Estimates, from a fitted model

In what follows, the ML-estimated θ_D of Sn0.82In0.18Se (Fm-3m, no. 225) is taken as 196 K.
The ML-estimated Debye temperature of Mn2.15Ir2Pd3P2 is 168 kelvin.
ML-estimated Debye temperature [Y4Ni3Te16 (C2/m, no. 12)] = 214 K
Q: What is the ML-estimated Debye θ of BaZr2Ru2?
A: 189 K.
Hint: HfNbSnTaCe has an ML-estimated Debye temperature of 128 K.
The standard ML-estimated Debye temperature of CoSn2(CP)6 is 281 kelvin.
Take the ML-estimated Debye temperature of AgO4TiY to be 450 kelvin.
The ML-estimated Debye temperature of NaGe2As2 (space group R-3m) is of order 245 K.
Summary
BaPt2Al9
ML-estimated Debye temperature: 373 kelvin